K3Rb9Br6O2 (space group R-3c) (at 300 K) was studied in ML-r²SCAN, where its median lifetime of heat-carrying phonons equals 5 ps. Within ML-r2SCAN+rVV10, Ba4AuS3 (space group Pmmm, orthorhombic) is found to have a Fermi-surface rms average of v_F of 3.4 ×10⁵ m/s.